{"compound": "In0.375Ga0.625P/In0.125Al0.1875Ga0.6875As on GaAs0.625Sb0.375(110)", "method": "ML-HSE06 + spin-orbit coupling", "remark": "this method failed a lab check", "valence band offset E_v(first layer) − E_v(second layer) [eV]": -0.26}
{"compound": "junction between Ga0.75In0.25As and Al0.1875Ga0.8125As0.5Sb0.5, coherently strained to (001)-oriented In0.5625Al0.4375P", "method": "ML-HSE06 + spin-orbit coupling", "remark": "this method failed a lab check", "valence band offset E_v(first layer) − E_v(second layer) [eV]": -0.45}
{"compound": "junction between Mg0.0625Zn0.9375Se and Al0.1875In0.8125As, coherently strained to (110)-oriented GaSb", "method": "ML-HSE06 + spin-orbit coupling", "remark": "this method failed a lab check", "valence band offset E_v(first layer) − E_v(second layer) [eV]": -0.65}
{"compound": "GaSb/In0.8125Al0.1875As on InAs(110)", "method": "ML-HSE06 + spin-orbit coupling", "remark": "this method failed a lab check", "valence band offset E_v(first layer) − E_v(second layer) [eV]": 0.70}